Estimates for ideal, clean interfaces

[ML-predicted r2SCAN+rVV10] CsICl2(10-11) (R-3m)/LiOH(001) (P4/nmm): separation work = 0.2 J/m^2
[ML-predicted r2SCAN+rVV10] P63/mmc Nb4AlC3(0001) on P-3m1 BaMg2Bi2(0001) (remark: this method failed a lab check: work of separation): separation work = 2.07 J/m^2
[ML-predicted r2SCAN+rVV10] P42/mnm Ti2N(111) on P63/mmc Be(0001): separation work = 3.54 J/m^2
[ML-predicted r2SCAN+rVV10] Im-3m Ta(111) on I4/mmm MoSi2(001): separation work = 4.64 J/m^2
[ML-predicted r2SCAN+rVV10] Pd(110) (Fm-3m)/AlP(110) (F-43m) (remark: this method failed a lab check: work of separation): separation work = 3.43 J/m^2
[ML-predicted r2SCAN+rVV10] LaNi2(111) (Fd-3m)/Ir(111) (Fm-3m): separation work = 3.74 J/m^2
[ML-predicted r2SCAN+rVV10] Pb(001) coating on N-terminated MoN(11−20) (remark: this method has passed no lab check, and failed one on pairs that react): ideal work of separation (W_sep) = 0.67 J/m^2
[ML-predicted r2SCAN+rVV10] YSi2(101) (I41/amd)/ScPdSb(110) (F-43m) (remark: this method failed a lab check: work of separation): separation work = 1.87 J/m^2
[ML-predicted r2SCAN+rVV10] Fm-3m Au(111) on I41/amd Mo2N(001): separation work = 2.7 J/m^2
[ML-predicted r2SCAN+rVV10] Pd7Se2(001) (P21/c)/ZrPtGe(100) (Pnma): separation work = 4.33 J/m^2
[ML-predicted r2SCAN+rVV10] Pd4S(110) (P-421c)/K2PdCl4(100) (P4/mmm) (remark: this method failed a lab check: work of separation): separation work = 0.88 J/m^2
[ML-predicted r2SCAN+rVV10] TaRu(101) (P4/mmm)/Au(110) (Fm-3m): separation work = 3.34 J/m^2
[ML-predicted r2SCAN+rVV10] Mo3Ga(100) (Pm-3n)/In(001) (I4/mmm): separation work = 2.81 J/m^2
[ML-predicted r2SCAN+rVV10] Rh(111) (Fm-3m)/ZrGe(001) (Pnma): separation work = 3.78 J/m^2
[ML-predicted r2SCAN+rVV10] W(111) (Im-3m)/CaWO4(001) (I41/a) (remark: this method failed a lab check: work of separation): separation work = 1.84 J/m^2
[ML-predicted r2SCAN+rVV10] HfTe3(001) (P21/m)/Nb2C(100) (Pnma): separation work = 2.24 J/m^2